Estimates for ideal, clean interfaces

Q: What does ML-estimated r2SCAN+rVV10 give for I4/mmm Ba2ZnN2(101) on P42/m PdS(001)?
A: The separation work is 1.6 J/m2.

Q: What does ML-estimated r2SCAN+rVV10 give for Cd(0001) on TaC(110) (rock salt structure) (remark: this method has passed no lab check, and failed one on pairs that react)?
A: The ideal work of separation (W_sep) is 2.3 J/m2.

Task: estimate the ML-estimated r2SCAN+rVV10 result for cubic V3Ge(111)/orthorhombic RuSb2(010) (remark: this method failed a lab check: work of separation).
Answer: separation work 3.1 J/m2

Task: estimate the ML-estimated r2SCAN+rVV10 result for Im-3m Fe(110) on R-3m RbTbS2(10-14) (remark: this method failed a lab check: work of separation).
Answer: separation work 1.6 J/m2

Q: What does ML-estimated r2SCAN+rVV10 give for Immm Nb3B4(001) on Cmcm Ca3VN3(100) (remark: this method failed a lab check: work of separation)?
A: The separation work is 1.3 J/m2.

Task: estimate the ML-estimated r2SCAN+rVV10 result for trigonal Ta2C(01-11)/orthorhombic Nb2C(201).
Answer: separation work 3.9 J/m2

Task: estimate the ML-estimated r2SCAN+rVV10 result for cubic Nb3Ge(100)/rhombohedral NdAlO3(11-20) (remark: this method failed a lab check: work of separation).
Answer: separation work 2.2 J/m2

Task: estimate the ML-estimated r2SCAN+rVV10 result for Cu(111)/SiC(110) (zinc blende type) (remark: this method failed its lab check).
Answer: ideal work of separation (W_sep) 2.8 J/m2